A fitted model's guesses

ML-r²SCAN gives crystalline Mo3IrN4 deposited on amorphous HfO2 (remark: a learned potential made the glass) an unrelaxed W_ad of 2.3 J/m².
ML-r²SCAN gives Zr3Tl deposited on amorphous Al2O3 (remark: a learned potential made the glass) an unrelaxed W_ad of 1.8 J/m².
ML-r²SCAN gives Ru3Mg deposited on amorphous ZrO2 (remark: a learned potential made the glass) an unrelaxed W_ad of 2.6 J/m².
ML-r²SCAN gives Bi3Au deposited on amorphous SiO2 (remark: a learned potential made the glass) an unrelaxed W_ad of 0.0 J/m².
ML-r²SCAN gives Tc3Y on amorphous ZrO2 (remark: a learned potential made the glass) an unrelaxed W_ad of 3.6 J/m².
ML-r²SCAN gives crystalline MoAlN2 deposited on amorphous HfSiO4, interfacial oxygen 7 nm⁻² (remark: a learned potential made the glass) an unrelaxed W_ad of 2.7 J/m².
ML-r²SCAN gives crystalline Nb3TaN4 deposited on amorphous Al2O3, interfacial oxygen 2 nm⁻² (remark: a learned potential made the glass) an unrelaxed W_ad of 3.2 J/m².
ML-r²SCAN gives Pb3Ta deposited on amorphous HfO2 (remark: a learned potential made the glass) an unrelaxed W_ad of 0.3 J/m².
ML-r²SCAN gives Mg deposited on amorphous Al2O3 (remark: a learned potential made the glass) an unrelaxed W_ad of 1.5 J/m².
ML-r²SCAN predicts that W3Al on amorphous HfO2 (remark: a learned potential made the glass) has an unrelaxed W_ad of 2.6 J/m².
ML-r²SCAN predicts that Lu3Pt deposited on amorphous Al2O3, interfacial oxygen 7 nm⁻² (remark: a learned potential made the glass) has an unrelaxed W_ad of 3.4 J/m².
ML-r²SCAN gives crystalline Mo3Nb deposited on amorphous ZrO2, interfacial oxygen 7 nm⁻² (remark: a learned potential made the glass) an unrelaxed W_ad of 2.8 J/m².
ML-r²SCAN gives Nb3Ba on amorphous HfO2 (remark: a learned potential made the glass) an unrelaxed W_ad of 2.2 J/m².
ML-r²SCAN predicts that TiNi on amorphous SiO2 (remark: a learned potential made the glass) has an unrelaxed W_ad of 2.2 J/m².
ML-r²SCAN gives Mn3Lu deposited on amorphous SiO2 (remark: a learned potential made the glass) an unrelaxed W_ad of 2.3 J/m².
ML-r²SCAN predicts that crystalline Pd3MoC4 deposited on amorphous ZrO2, interfacial oxygen 7 nm⁻² (remark: a learned potential made the glass) has an unrelaxed W_ad of 2.7 J/m².
ML-r²SCAN predicts that largely disordered HfLa on amorphous Al2O3 (remark: a learned potential made the glass) has an unrelaxed W_ad of 3.9 J/m².
ML-r²SCAN predicts that largely disordered PtSc deposited on amorphous ZrO2 (remark: a learned potential made the glass) has an unrelaxed W_ad of 4.3 J/m².
ML-r²SCAN predicts that NiOs deposited on amorphous HfO2 (remark: a learned potential made the glass) has an unrelaxed W_ad of 2.1 J/m².
ML-r²SCAN gives Re3Sb deposited on amorphous ZrO2 (remark: a learned potential made the glass) an unrelaxed W_ad of 0.3 J/m².
ML-r²SCAN gives crystalline Ti3Hf deposited on amorphous HfO2 (remark: a learned potential made the glass) an unrelaxed W_ad of 4.4 J/m².
ML-r²SCAN predicts that NbY on amorphous HfO2 (remark: a learned potential made the glass) has an unrelaxed W_ad of 3.5 J/m².
ML-r²SCAN gives ScZn deposited on amorphous ZrO2 (remark: a learned potential made the glass) an unrelaxed W_ad of 3.9 J/m².
ML-r²SCAN predicts that Ni3Ta deposited on amorphous HfSiO4 (remark: a learned potential made the glass) has an unrelaxed W_ad of 1.3 J/m².
ML-r²SCAN predicts that OsNb on amorphous HfO2 (remark: a learned potential made the glass) has an unrelaxed W_ad of 3.2 J/m².
ML-r²SCAN gives Bi3Fe deposited on amorphous Al2O3, interfacial oxygen 2 nm⁻² (remark: a learned potential made the glass) an unrelaxed W_ad of 1.0 J/m².
ML-r²SCAN predicts that largely disordered AlMg on amorphous HfO2 with 4.5 O/nm² between them (remark: a learned potential made the glass) has an unrelaxed W_ad of 3.3 J/m².
ML-r²SCAN predicts that AlZr deposited on amorphous HfSiO4 (remark: a learned potential made the glass) has an unrelaxed W_ad of 1.8 J/m².
ML-r²SCAN gives Tl3Be deposited on amorphous ZrO2 (remark: a learned potential made the glass) an unrelaxed W_ad of 1.0 J/m².
ML-r²SCAN gives crystalline Zr3MoC4 deposited on amorphous ZrO2 (remark: a learned potential made the glass) an unrelaxed W_ad of 2.1 J/m².
ML-r²SCAN predicts that crystalline WZrN2 deposited on amorphous ZrO2 (remark: a learned potential made the glass) has an unrelaxed W_ad of 1.7 J/m².
ML-r²SCAN gives AuTi deposited on amorphous HfO2 (remark: a learned potential made the glass) an unrelaxed W_ad of 2.9 J/m².